Machine-learning estimates, not calculations

gallium arsenide GaAs, N-W pair (NAs–WGa)
functional: surrogate hybrid DFT (HSE06)
binding energy Eb for N_{As}^{×} + W_{Ga}^{×} -> (N_{As}-W_{Ga})^{×} (positive = bound): 0.54 eV

hexagonal La2O3 [P-3m1, #164], Sn-Fe pair (Sn_{La}–Fe_{i})
functional: ML-predicted hybrid DFT (HSE06)
binding energy Eb for Sn_{La}^{•} + Fe_{i}^{•} -> (Sn_{La}-Fe_{i})^{••} (positive = bound): 0.39 eV

alpha-Al2O3 [R-3c, #167], Mg-Na pair (Mg_{Al}–Na_{i})
functional: estimated hybrid DFT (HSE06)
binding energy Eb for Mg_{Al}′ + Na_{i}^{•} -> (Mg_{Al}-Na_{i})^{×} (positive = bound): 0.6 eV

4H-CSi, F-Cr pair (F_{C}–Cr_{i})
functional: surrogate hybrid DFT (HSE06)
binding energy Eb for F_{C}^{•} + Cr_{i}^{×} -> (F_{C}-Cr_{i})^{•} (positive = bound): 1.97 eV

2H-MoS2 [P63/mmc], C on S's site next to Hf on Mo's site
functional: surrogate hybrid DFT (HSE06)
binding energy Eb for C_{S}^{×} + Hf_{Mo}′′ -> (C_{S}-Hf_{Mo})′′ (positive = bound): 0.13 eV

Si, C-Na pair (C_{i}–Na_{i})
functional: ML-estimated hybrid DFT (HSE06)
binding energy Eb for C_{i}′ + Na_{i}^{•} -> (C_{i}-Na_{i})^{×} (positive = bound): 1.07 eV

magnesium oxide MgO, Sr-vacancy pair (SrMg–VMg)
functional: ML-estimated hybrid DFT (HSE06)
binding energy Eb for Sr_{Mg}^{•} + V_{Mg}^{•} -> (Sr_{Mg}-V_{Mg})^{••} (positive = bound): 1.23 eV

zinc-blende ZnS [F-43m], Ag on Zn's site next to Sc on Zn's site
functional: surrogate hybrid DFT (HSE06)
binding energy Eb for Ag_{Zn}′ + Sc_{Zn}^{•} -> (Ag_{Zn}-Sc_{Zn})^{×} (positive = bound): 0.52 eV

monoclinic HfO2 [P21/c], As on Hf's site next to Nb on Hf's site
functional: ML-estimated hybrid DFT (HSE06)
binding energy Eb for As_{Hf}′ + Nb_{Hf}^{×} -> (As_{Hf}-Nb_{Hf})′ (positive = bound): 0.14 eV

wurtzite GaN [P63mc], Y on Ga's site next to a vacancy of N
functional: estimated hybrid DFT (HSE06)
binding energy Eb for Y_{Ga}^{×} + V_{N}^{×} -> (Y_{Ga}-V_{N})^{×} (positive = bound): 0.85 eV

zinc-blende SiGe [F-43m], P on Ge's site next to interstitial Si, an ordered alloy
functional: estimated hybrid DFT (HSE06)
binding energy Eb for P_{Ge}^{•} + Si_{i}^{×} + e⁻ -> (P_{Ge}-Si_{i})^{×} (positive = bound): 0.83 eV

ordered Hf0.5Zr0.5O2 [Pc, #7], Al-Ca pair (AlZr–CaHf), ordered mixed crystal
functional: ML-estimated hybrid DFT (HSE06)
binding energy Eb for Al_{Zr}′ + Ca_{Hf}′′ -> (Al_{Zr}-Ca_{Hf})′′′ (positive = bound): -0.08 eV

h-BN [P63/mmc], Li on B's site next to O on N's site
functional: estimated hybrid DFT (HSE06)
binding energy Eb for Li_{B}′ + O_{N}^{•} -> (Li_{B}-O_{N})^{×} (positive = bound): 3.56 eV

cubic CaF2, B-vacancy pair (BCa–VCa)
functional: ML-hybrid DFT (HSE06)
binding energy Eb for B_{Ca}^{•} + V_{Ca}^{×} -> (B_{Ca}-V_{Ca})^{•} (positive = bound): 0.88 eV

2H-Se2W, Al-Cl pair (AlW–ClSe)
functional: surrogate hybrid DFT (HSE06)
binding energy Eb for Al_{W}′′′ + Cl_{Se}^{•} -> (Al_{W}-Cl_{Se})′′ (positive = bound): 1.87 eV

β-N4Si3 [P63/m, #176], O-K pair (O_{N}–K_{i})
functional: estimated hybrid DFT (HSE06)
binding energy Eb for O_{N}′ + K_{i}^{•} -> (O_{N}-K_{i})^{×} (positive = bound): 1.45 eV

beta-Ga2O3, Cu-Li pair (Cu_{i}–Li_{i})
functional: estimated hybrid DFT (HSE06)
binding energy Eb for Cu_{i}^{•} + Li_{i}^{•} -> (Cu_{i}-Li_{i})^{••} (positive = bound): -0.11 eV

InGaZnO4 [P2/m], Ge on Zn's site next to a vacancy of Zn, an ordered alloy
functional: ML-hybrid DFT (HSE06)
binding energy Eb for neutral defects (positive = bound): 5.34 eV

α-quartz SiO2 [P3221], Sc on Si's site next to interstitial Cu
functional: estimated hybrid DFT (HSE06)
binding energy Eb for EF at the VBM (positive = bound): 0.97 eV

rutile GeO2 [P42/mnm, #136], Sb-Zn pair (SbGe–ZnGe)
functional: ML-predicted hybrid DFT (HSE06)
binding energy Eb for Sb_{Ge}^{•} + Zn_{Ge}′′ -> (Sb_{Ge}-Zn_{Ge})′ (positive = bound): 0.95 eV

wurtzite AlN [P63mc], Mn on Al's site next to W on Al's site
functional: ML-estimated hybrid DFT (HSE06)
binding energy Eb for Mn_{Al}′ + W_{Al}′ -> (Mn_{Al}-W_{Al})′′ (positive = bound): 0.03 eV

monoclinic ZrO2 [P21/c], Sr on Zr's site next to interstitial vanadium (V, which isn't a vacancy)
functional: ML-predicted hybrid DFT (HSE06)
binding energy Eb for EF at midgap (positive = bound): 1.33 eV

zinc telluride ZnTe, Sn-N pair (Sn_{Zn}–N_{i})
functional: estimated hybrid DFT (HSE06)
binding energy Eb for Sn_{Zn}^{••} + N_{i}′ -> (Sn_{Zn}-N_{i})^{•} (positive = bound): 1.04 eV

CuAu-type In0.5Ga0.5As, Sn-Ti pair (SnIn–TiGa), ordered mixed crystal
functional: estimated hybrid DFT (HSE06)
binding energy Eb for EF at midgap (positive = bound): -0.27 eV

wurtzite ZnO [P63mc], F on O's site next to Ge on Zn's site
functional: ML-estimated hybrid DFT (HSE06)
binding energy Eb for F_{O}^{•} + Ge_{Zn}^{×} -> (F_{O}-Ge_{Zn})^{•} (positive = bound): 0.48 eV

Ge, Cl-H pair (Cl_{i}–H_{i})
functional: estimated hybrid DFT (HSE06)
binding energy Eb for Cl_{i}^{•} + H_{i}′ -> (Cl_{i}-H_{i})^{×} (positive = bound): 1.39 eV

cubic O3Y2 [Ia-3, #206], Al-Be pair (Al_{Y}–Be_{i})
functional: ML-predicted hybrid DFT (HSE06)
binding energy Eb for Al_{Y}′ + Be_{i}^{×} -> (Al_{Y}-Be_{i})′ (positive = bound): 0.73 eV

alpha-SnO [P4/nmm], Zr on Sn's site next to interstitial H
functional: ML-predicted hybrid DFT (HSE06)
binding energy Eb for neutral defects (positive = bound): 0.14 eV

gallium antimonide GaSb, C-La pair (CGa–LaGa)
functional: ML-hybrid DFT (HSE06)
binding energy Eb for EF at the CBM (positive = bound): 0.55 eV